Output of a DFT surrogate for possibly hypothetical materials

| crystal | space group | case | theory | remark | result |
|---|---|---|---|---|---|
| AgIn5Se8 | P-42m | Mg on In's site, in the growth that favours it most | ML-r2SCAN+rVV10 with HSE06 band edges | further charges may be stable | defect formation energy E^f for a mid-gap Fermi level 0.54 eV |
| In₂SiS | I4̄2d, #122 | substitutional Ga on the In site | an ML model of the study of a defect (r2SCAN, against HSE06's band edges) | further charges may be stable | energy of formation of the defect with the Fermi energy at the gap centre, in the growth limit that favours it 0.32 eV |
| lithium niobate | R3̄, #148 | substitutional Ru on the Nb site, Δμ at the growth limit of lowest defect ΔHf | ML-r2SCAN with HSE06 band edges | further charges may be stable | defect formation energy E^f for a mid-gap Fermi level 0.40 eV |
| ZnSn₂O₅ | Cmcm, #63 | substitutional Fe on the Sn site, Δμ at the growth limit of lowest defect ΔHf | ML-r2SCAN with HSE06 band edges | further charges may be stable | defect formation energy E^f for a mid-gap Fermi level 0.97 eV |
| Na3Ca3AlP4 | P63mc | Si on Al's site | an ML model of the study of a defect (r2SCAN, against HSE06's band edges) | further charges may be stable | energy of formation of the defect with the Fermi energy at the gap centre, in the growth limit that favours it 0.37 eV |
| CaCd₃S₄ | I4̄2m, #121 | S-on-Cd antisite defect, Δμ at the growth limit of lowest defect ΔHf | ML-r2SCAN with HSE06 band edges | further charges may be stable | defect formation energy E^f for a mid-gap Fermi level 2.11 eV |
| As2Te2Se | R-3m | Sn on As's site | an ML model of the study of a defect (r2SCAN+rVV10, against HSE06's band edges) | further charges may be stable | energy of formation of the defect with the Fermi energy at the gap centre, in the growth limit that favours it 0.40 eV |
| AuSbTe | C2/c | interstitial H | an ML model of the study of a defect (r2SCAN+rVV10, against HSE06's band edges) | further charges may be stable | energy of formation of the defect with the Fermi energy at the gap centre, in the growth limit that favours it 1.47 eV |
| ThAuIn | F4̄3m, #216 | In vacancy, Δμ at the growth limit of lowest defect ΔHf | ML-r2SCAN with HSE06 band edges | further charges may be stable | defect formation energy E^f for a mid-gap Fermi level 2.55 eV |
| Be2SnGeAs4 | I-4 | Sb on Sn's site, in the growth that favours it most | ML-r2SCAN with HSE06 band edges | further charges may be stable | defect formation energy E^f for a mid-gap Fermi level 0.77 eV |
| ordered Sb₂Se₂.₂₅S₀.₇₅ | P1̄, #2 | substitutional N on the Se site | an ML model of the study of a defect (r2SCAN+rVV10, against HSE06's band edges) | further charges may be stable | energy of formation of the defect with the Fermi energy at the gap centre, in the growth limit that favours it 2.25 eV |
| silver sulfide | Cmcm, #63 | interstitial H | an ML model of the study of a defect (r2SCAN, against HSE06's band edges) | further charges may be stable | energy of formation of the defect with the Fermi energy at the gap centre, in the growth limit that favours it 1.45 eV |
| Sr3Al4O9 | P-1 | O vacancy, in the growth that favours it most | ML-r2SCAN with HSE06 band edges | further charges may be stable | defect formation energy E^f for a mid-gap Fermi level -0.29 eV |
| Mg13Co13O25 | P-62c | interstitial H, in the growth that favours it most | ML-r2SCAN with HSE06 band edges | further charges may be stable | defect formation energy E^f for a mid-gap Fermi level 1.58 eV |
| KH₄F₅ | I4₁/a, #88 | K vacancy, Δμ at the growth limit of lowest defect ΔHf | ML-r2SCAN with HSE06 band edges | further charges may be stable | defect formation energy E^f for a mid-gap Fermi level -0.37 eV |
| Ag2CdSnTe4 | I-42m | interstitial Br | an ML model of the study of a defect (r2SCAN, against HSE06's band edges) | further charges may be stable | energy of formation of the defect with the Fermi energy at the gap centre, in the growth limit that favours it 1.86 eV |
| ordered CuInSe₀.₅S₁.₅ | C2, #5 | substitutional Mg on the In site, Δμ at the growth limit of lowest defect ΔHf | ML-r2SCAN with HSE06 band edges | further charges may be stable | defect formation energy E^f for a mid-gap Fermi level 0.43 eV |
| potassium silicide | C2/c, #15 | substitutional Fe on the Si site, Δμ at the growth limit of lowest defect ΔHf | ML-r2SCAN with HSE06 band edges | further charges may be stable | defect formation energy E^f for a mid-gap Fermi level 1.63 eV |
| SrCdIn2I2O12 | P-1 | Mg on I's site, in the growth that favours it most | ML-r2SCAN with HSE06 band edges | further charges may be stable | defect formation energy E^f for a mid-gap Fermi level 5.55 eV |
| ordered In₀.₂₅Al₀.₇₅P | P4̄3m, #215 | substitutional Ni on the Al site | an ML model of the study of a defect (r2SCAN, against HSE06's band edges) | further charges may be stable | energy of formation of the defect with the Fermi energy at the gap centre, in the growth limit that favours it 1.75 eV |
| magnesium orthosilicate | Imma, #74 | substitutional Er on the Mg site, Δμ at the growth limit of lowest defect ΔHf | ML-r2SCAN with HSE06 band edges | further charges may be stable | defect formation energy E^f for a mid-gap Fermi level 1.18 eV |
| Sr₂Bi₂O₂Se₃ | C2/m, #12 | substitutional Sn on the Bi site, Δμ at the growth limit of lowest defect ΔHf | ML-r2SCAN with HSE06 band edges | further charges may be stable | defect formation energy E^f for a mid-gap Fermi level 0.64 eV |
| CuZn2InS4 | I-42m | Ni on Cu's site, in the growth that favours it most | ML-r2SCAN with HSE06 band edges | further charges may be stable | defect formation energy E^f for a mid-gap Fermi level 0.41 eV |
| Mg₃Al₈Si₃P₁₄ | P1, #1 | substitutional S on the P site, Δμ at the growth limit of lowest defect ΔHf | ML-r2SCAN+rVV10 with HSE06 band edges | further charges may be stable | defect formation energy E^f for a mid-gap Fermi level 0.41 eV |
| GeSi7 | P-43m | interstitial Ni | an ML model of the study of a defect (r2SCAN, against HSE06's band edges) | further charges may be stable | energy of formation of the defect with the Fermi energy at the gap centre, in the growth limit that favours it 1.89 eV |
| ordered Mg₀.₆Zn₀.₄B₂C₂ | C2/c, #15 | interstitial F | an ML model of the study of a defect (r2SCAN, against HSE06's band edges) | further charges may be stable | energy of formation of the defect with the Fermi energy at the gap centre, in the growth limit that favours it 2.69 eV |
| ordered Cd₀.₅Zn₀.₅GeP₂ | I4̄, #82 | substitutional Si on the P site | an ML model of the study of a defect (r2SCAN, against HSE06's band edges) | further charges may be stable | energy of formation of the defect with the Fermi energy at the gap centre, in the growth limit that favours it 1.29 eV |
| Sr₃(BO₃)As | P6₃/mmc, #194 | O vacancy, Δμ at the growth limit of lowest defect ΔHf | ML-r2SCAN with HSE06 band edges | further charges may be stable | defect formation energy E^f for a mid-gap Fermi level 1.38 eV |
| La₃InO₆ | R3̄, #148 | interstitial Al | an ML model of the study of a defect (r2SCAN, against HSE06's band edges) | further charges may be stable | energy of formation of the defect with the Fermi energy at the gap centre, in the growth limit that favours it 2.17 eV |
| tellurium trioxide | P1̄, #2 | substitutional Cl on the O site, Δμ at the growth limit of lowest defect ΔHf | ML-r2SCAN with HSE06 band edges | further charges may be stable | defect formation energy E^f for a mid-gap Fermi level 1.52 eV |
| CuAlSeS | I2₁2₁2₁, #24 | substitutional Si on the Al site, Δμ at the growth limit of lowest defect ΔHf | ML-r2SCAN with HSE06 band edges | further charges may be stable | defect formation energy E^f for a mid-gap Fermi level 0.89 eV |
| orthorhombic perovskite barium titanate | - | interstitial F | an ML model of the study of a defect (r2SCAN, against HSE06's band edges, with one trapped carrier's self-interaction removed) | further charges may be stable | energy of formation of the defect with the Fermi energy at the gap centre, in the growth limit that favours it 3.02 eV |